Surrogate-model predictions

## HfSiO<sub>4</sub> [I4<sub>1</sub>/amd], Si<sub>Hf</sub>-Na<sub>Si</sub> complex
estimated hybrid DFT (HSE06) results
pairing energy for neutral defects (isolated defects minus complex): 2 eV

## α-Al<sub>2</sub>O<sub>3</sub> [R-3c], H<sub>i</sub>-Fe<sub>i</sub> complex
estimated hybrid DFT (HSE06) results
pairing energy for Fe<sub>i</sub> (q = +3) + H<sub>i</sub> (q = +1) → (Fe<sub>i</sub>–H<sub>i</sub>) (q = +4) (isolated defects minus complex): -1 eV

## beta-Ga<sub>2</sub>O<sub>3</sub> [C2/m], F<sub>O</sub>-As<sub>Ga</sub> complex
ML-predicted hybrid DFT (HSE06) results
pairing energy for E<sub>F</sub> at midgap (isolated defects minus complex): -1 eV

## o-HfO<sub>2</sub> [Pca2<sub>1</sub>], v<sub>Hf</sub>-As<sub>O</sub> complex
surrogate hybrid DFT (HSE06) results
pairing energy for Fermi level at the host's own trapped hole's level (isolated defects minus complex): 5.42 eV

## wurtzite ZnO [P63mc], As on Zn's site next to Be on Zn's site
ML-estimated hybrid DFT (HSE06) results
pairing energy for As<sub>Zn</sub> (q = +3) + Be<sub>Zn</sub> (q = 0) → (As<sub>Zn</sub>–Be<sub>Zn</sub>) (q = +3) (isolated defects minus complex): 0.15 eV

## Ge, Cu<sub>i</sub>-Cl<sub>Ge</sub> complex
ML-predicted hybrid DFT (HSE06) results
pairing energy for Cl<sub>Ge</sub> (q = +1) + Cu<sub>i</sub> (q = +1) → (Cl<sub>Ge</sub>–Cu<sub>i</sub>) (q = +2) (isolated defects minus complex): 0.51 eV

## Si, H<sub>i</sub>-Cu<sub>i</sub> complex
ML-estimated hybrid DFT (HSE06) results
pairing energy for E<sub>F</sub> at the CBM (isolated defects minus complex): 1.18 eV

## CdTe, F<sub>i</sub>-v<sub>Te</sub> complex
surrogate hybrid DFT (HSE06) results
pairing energy for v<sub>Te</sub> (q = +2) + F<sub>i</sub> (q = -1) → (v<sub>Te</sub>–F<sub>i</sub>) (q = +1) (isolated defects minus complex): 1.12 eV

## alpha-quartz SiO<sub>2</sub> [P3<sub>2</sub>21], F<sub>i</sub>-Cu<sub>i</sub> complex
ML-predicted hybrid DFT (HSE06) results
pairing energy for neutral defects (isolated defects minus complex): 5.87 eV

## cubic Sc<sub>2</sub>O<sub>3</sub> [Ia-3], Sb<sub>Sc</sub>-Br<sub>O</sub> complex
ML-hybrid DFT (HSE06) results
pairing energy for Br<sub>O</sub> (q = +1) + Sb<sub>Sc</sub> (q = -2) → (Br<sub>O</sub>–Sb<sub>Sc</sub>) (q = -1) (isolated defects minus complex): 1.27 eV

## InGaZnO<sub>4</sub> [P2/m], Sc<sub>In</sub>-Ag<sub>Ga</sub> complex, long-range-ordered alloy
ML-hybrid DFT (HSE06) results
pairing energy for Ag<sub>Ga</sub> (q = +1) + Sc<sub>In</sub> (q = 0) → (Ag<sub>Ga</sub>–Sc<sub>In</sub>) (q = +1) (isolated defects minus complex): 0.12 eV

## α-SnO [P4/nmm], Y<sub>Sn</sub>-Al<sub>Sn</sub> complex
ML-predicted hybrid DFT (HSE06) results
pairing energy for neutral defects (isolated defects minus complex): 0.64 eV

## HfZrO<sub>4</sub> [Pc], Sr<sub>Hf</sub>-Al<sub>Zr</sub> complex, long-range-ordered alloy
ML-estimated hybrid DFT (HSE06) results
pairing energy for Al<sub>Zr</sub> (q = -1) + Sr<sub>Hf</sub> (q = 0) → (Al<sub>Zr</sub>–Sr<sub>Hf</sub>) (q = -1) (isolated defects minus complex): 1.31 eV

## CuAu-type InGaAs<sub>2</sub>, Mn<sub>i</sub>-Cl<sub>As</sub> complex, long-range-ordered alloy
ML-hybrid DFT (HSE06) results
pairing energy for Cl<sub>As</sub> (q = 0) + Mn<sub>i</sub> (q = 0) → (Cl<sub>As</sub>–Mn<sub>i</sub>) (q = 0) (isolated defects minus complex): 0.64 eV

## 4H-SiC, Te<sub>C</sub>-B<sub>C</sub> complex
ML-predicted hybrid DFT (HSE06) results
pairing energy for B<sub>C</sub> (q = -1) + Te<sub>C</sub> (q = +2) → (B<sub>C</sub>–Te<sub>C</sub>) (q = +1) (isolated defects minus complex): 1.1 eV

## InP, Cl<sub>P</sub>-Cl<sub>P</sub> complex
ML-estimated hybrid DFT (HSE06) results
pairing energy for Cl<sub>P</sub> (q = +1) + Cl<sub>P</sub> (q = +1) → (Cl<sub>P</sub>–Cl<sub>P</sub>) (q = +2) (isolated defects minus complex): 0.51 eV

## GaSb, Na<sub>Ga</sub>-Mo<sub>Ga</sub> complex
estimated hybrid DFT (HSE06) results
pairing energy for E<sub>F</sub> at the CBM (isolated defects minus complex): -0.03 eV

## wurtzite AlN [P63mc], Ca on Al's site next to Sb on Al's site
ML-hybrid DFT (HSE06) results
pairing energy for neutral defects (isolated defects minus complex): 3.21 eV

## beta-Si<sub>3</sub>N<sub>4</sub>, B<sub>Si</sub>-Ag<sub>Si</sub> complex
estimated hybrid DFT (HSE06) results
pairing energy for Ag<sub>Si</sub> (q = 0) + B<sub>Si</sub> (q = 0) → (Ag<sub>Si</sub>–B<sub>Si</sub>) (q = 0) (isolated defects minus complex): 0.99 eV

## Cu2O [Pn-3m], C on O's site next to interstitial H
ML-hybrid DFT (HSE06) results
pairing energy for C<sub>O</sub> (q = 0) + H<sub>i</sub> (q = 0) → (C<sub>O</sub>–H<sub>i</sub>) (q = 0) (isolated defects minus complex): 1.14 eV

## GaN, Zr<sub>Ga</sub>-Si<sub>N</sub> complex
ML-predicted hybrid DFT (HSE06) results
pairing energy for Si<sub>N</sub> (q = -1) + Zr<sub>Ga</sub> (q = +1) → (Si<sub>N</sub>–Zr<sub>Ga</sub>) (q = 0) (isolated defects minus complex): 0.45 eV

## 2H-MoS2 [P63/mmc], W on Mo's site next to interstitial Cr
estimated hybrid DFT (HSE06) results
pairing energy for W<sub>Mo</sub> (q = 0) + Cr<sub>i</sub> (q = +2) → (W<sub>Mo</sub>–Cr<sub>i</sub>) (q = +2) (isolated defects minus complex): 0.01 eV

## monoclinic ZrO<sub>2</sub> [P2<sub>1</sub>/c], Fe<sub>i</sub>-As<sub>O</sub> complex
estimated hybrid DFT (HSE06) results
pairing energy for As<sub>O</sub> (q = -1) + Fe<sub>i</sub> (q = -1) → (As<sub>O</sub>–Fe<sub>i</sub>) (q = -2) (isolated defects minus complex): 0.44 eV

## cubic Y<sub>2</sub>O<sub>3</sub>, Ti<sub>Y</sub>-Al<sub>Y</sub> complex
surrogate hybrid DFT (HSE06) results
pairing energy for Al<sub>Y</sub> (q = 0) + Ti<sub>Y</sub> (q = 0) → (Al<sub>Y</sub>–Ti<sub>Y</sub>) (q = 0) (isolated defects minus complex): 0.29 eV